Nominal ML-estimated band gap of Ni3Mg4HfSr3N8: 1.41 eV

What's the ML-estimated band gap of ZnMgSe2? It's 3.36 eV.

MnCu2SnTe5    ML-estimated band gap energy    0.60 electron-volts

- LiIn3Te2As2: ML-estimated band-gap energy ~ 0.9 eV

Typical value at room temperature, ML-estimated band gap of Tb4InSbS9: 2.1 eV

<!-- Ca3.71Ce0.29Te3 (I-43d) ML-estimated band gap energy: 1.90 electron-volts -->

Among its properties, BaNa0.1Li0.9F3 has an ML-estimated band gap of 10.15 eV.

Inset: Ga3Na3Si7S20; ML-estimated bandgap = 3.86 eV.

BiCuZnSe3: ML-estimated energy gap = 1.22 eV

The ML-estimated band-gap energy of SmCsSiSe4 is usually quoted as 2.92 eV.

The ML-estimated band gap energy of C2/m NaPS3 is 3.56 eV (room temperature).

Moreover, BrInSb2Te4 has an ML-estimated energy gap of 0.80 eV.